Task: estimate the ML-r2SCAN+D3 result for a-GaGeAsS (atomic ratio Ga:Ge:As:S = 11:7:31:51) (remark: a learned potential made the glass).
Answer: estimated band gap excluding tail states 1.80 eV

Q: What does ML-HSE06 give for a-GaGeS (atomic ratio Ga:Ge:S = 10:22:68) (remark: a learned potential made the glass)?
A: The estimated band gap excluding tail states is 2.84 eV.

Q: What does ML-r2SCAN+rVV10 give for the (011) face of Fe4P3 [P-1]?
A: The work function φ is 4.95 eV.

Task: estimate the ML-r2SCAN result for an Er3Si5 contact to AlP(110).
Answer: interfacial energy σ 0.16 J/m^2

Task: estimate the ML-r2SCAN with hybrid band edges result for the a-Zr0.6Sn0.4O2/4H-SiC interface (remark: a learned potential made the glass; this method failed a lab check).
Answer: electron injection barrier -0.54 eV

Task: estimate the ML-r2SCAN+rVV10 with HSE06 band edges result for Li on Mg's site in MgCd3S4 [P-43m] (remark: further charges may be stable).
Answer: (0/-1) thermodynamic transition level above the valence band edge 0.50 eV

Task: estimate the ML-r2SCAN result for the (010) face of Cu2B2AgO3 [C2].
Answer: surface energy 0.59 J/m^2

Task: estimate the ML-r2SCAN+rVV10 result for ZnHgIn2O4 [I-42m].
Answer: bulk modulus 91 GPa

Q: What does ML-r2SCAN with hybrid band edges give for the a-Ga0.5Si0.5O1.07N0.46/GaN interface (remark: a learned potential made the glass; this method failed a lab check)?
A: The electron injection barrier is 1.72 eV.

Q: What does ML-r2SCAN+rVV10 give for amorphous Ag39In11As43Se7 (remark: a learned potential made the glass)?
A: The gravimetric density is 7.06 g/cm^3.

Task: estimate the ML-r2SCAN+U and HSE06 result for HgMnPO4 [Pnma].
Answer: ε(0) 11.8

Q: What does ML-PBEsol give for VNi2P2 [P-3m1]?
A: The bulk modulus is 194 GPa.

Task: estimate the ML-r2SCAN result for a neutral vacancy on the carbon sublattice (V_C) in SrHf3C4 [Pm-3m] (at the C-rich extreme).
Answer: formation energy -0.66 eV

Task: estimate the ML-r2SCAN result for Rh2Ag2Pt3 [C2/m].
Answer: G-modulus 68 GPa

Q: What does ML-r2SCAN give for a neutral vacancy on the oxygen sublattice (V_O) in Ti3SiO8 [P2] (at the O-rich extreme)?
A: The formation energy is 4.84 eV.

Q: What does ML-HSE06 give for Rb2Sr3Se8 [I4/mmm]?
A: The estimated band-gap energy is 1.71 eV.

Task: estimate the ML-r2SCAN+rVV10 result for Cs4Mg3Cl10 [Cmce].
Answer: effective mass (holes) 7.1 mₑ

Q: What does ML-r2SCAN give for Zr3SnO7 [P-1]?
A: The G-modulus is 64 GPa.

Q: What does ML-r2SCAN with HSE06 band edges give for Li on Sr's site in SrCoO2 [Pca21] (remark: further charges may be stable)?
A: The (0/-1) thermodynamic transition level above the valence band edge is 0.83 eV.

Task: estimate the ML-r2SCAN result for Ir and Sb on each other's sites in Ir4Sb5 [P21/m] (charge: 0).
Answer: antisite pair formation energy (nearby sites) 3.45 eV

Task: estimate the ML-r2SCAN result for NaYNiH6 [F-43m].
Answer: bulk resistivity at room temperature 11.5 μΩ cm

Task: estimate the ML-HSE06 result for Si31P2Se32S31 [P1].
Answer: estimated band-gap energy 1.76 eV

Task: estimate the ML-r2SCAN result for Pb3TiO8 [Immm] (at T = 300 K).
Answer: κ_lat without phonon-isotope scattering 6.3 W/mK

Task: estimate the ML-r2SCAN with HSE06 band edges result for F on O's site in SiO2 [C2221] (in the growth that favours it most) (remark: further charges may be stable).
Answer: formation energy (EF = Eg/2) 1.07 eV